Estimated by a model fitted to DFT

According to surrogate HSE06 hybrid DFT, diffusion of interstitial In in zinc-blende cadmium(II) telluride (singly positive) has a migration barrier of 0.89 eV.
According to estimated HSE06 hybrid DFT, a pair made of a Lu-for-Hf substitution and a C interstitial (Lu_Hf–Cᵢ) in monoclinic hafnium dioxide (P2₁/c) (remark: shallow levels aren't counted) has a (4−/3−) level relative to the valence band maximum of 5.55 eV.
At the ML-predicted HSE06 hybrid DFT level, a pair made of a Zr-for-Mg substitution and a Cr interstitial (Zr_Mg–Crᵢ) in periclase (magnesium monoxide) (remark: shallow levels aren't counted) shows a (0/+) level relative to the valence band maximum of 5.45 eV.
According to ML-estimated HSE06 hybrid DFT, a pair made of an Ag-for-Zn substitution and a Hf-for-Ga substitution (AgZn–HfGa) in indium gallium zinc oxide (P2/m) (ordered arrangement of the alloy atoms) has a binding energy of the complex (positive if bound) for neutral defects of 2.51 eV.